Q: What does ML-DFT-r2SCAN give for monoclinic Sc3Np(VO3)4 (C2, No. 5)?
A: The estimated least direct gap is 0.43 eV.

Task: estimate the ML-DFT-HSE06 result for InSn2Cl5 (I4/mcm).
Answer: estimated least direct gap 3.46 eV

Q: What does ML-DFT-HSE06 give for trigonal Pr2(SO4)3 (P-3, No. 147) (remark: 4f levels left out)?
A: The estimated least direct gap is 7.37 eV.

Task: estimate the ML-DFT-HSE06 result for monoclinic CaBa(SN2)Br2 (P21, No. 4).
Answer: estimated least direct gap 4.62 eV